Estimates for ideal, clean interfaces

[ML-predicted r2SCAN+rVV10] cubic Ir(111) with a hexagonal NbB2(11-20) overlayer: separation work = 4.65 J/m2
[ML-predicted r2SCAN+rVV10] hexagonal InGaO3(10-12) with a rhombohedral Bi(01-12) overlayer (remark: this method failed a lab check: work of separation): separation work = 0.89 J/m2
[ML-predicted r2SCAN+rVV10] cubic CeO2(111) with a hexagonal Ru7B3(0001) overlayer (remark: this method failed a lab check: work of separation): separation work = 2.19 J/m2
[ML-predicted r2SCAN+rVV10] P4/mbm Nb3B2(100) on Pm-3n V3Sb(110): separation work = 5.69 J/m2
[ML-predicted r2SCAN+rVV10] cubic PbSe(100) with an orthorhombic Zn2SnO4(001) [spinel (100)] overlayer: separation work = 1.15 J/m2
[ML-predicted r2SCAN+rVV10] cubic CaS(100) with a trigonal Co2AlSi2(01-11) overlayer (remark: this method failed a lab check: work of separation): separation work = 0.67 J/m2
[ML-predicted r2SCAN+rVV10] Pnnm CaCl2(010) on P63/mmc AgCoO2(10-10): separation work = 0.81 J/m2
[ML-predicted r2SCAN+rVV10] orthorhombic SrHfO3(010) with a tetragonal BiOBr(001) overlayer: separation work = 0.56 J/m2
[ML-predicted r2SCAN+rVV10] rhombohedral NiS(02-21) with a cubic LaH2(111) overlayer: separation work = 2.52 J/m2
[ML-predicted r2SCAN+rVV10] trigonal SrMg2N2(0001) with a cubic Laves phase MgCu2(111) overlayer (remark: this method failed a lab check: work of separation): separation work = 1.52 J/m2
[ML-predicted r2SCAN+rVV10] hexagonal Cr2AlC(0001) with a tetragonal NbP(103) overlayer: separation work = 4.36 J/m2
[ML-predicted r2SCAN+rVV10] orthorhombic OsP2(101) with a cubic TiCoSb(100) overlayer: separation work = 3.21 J/m2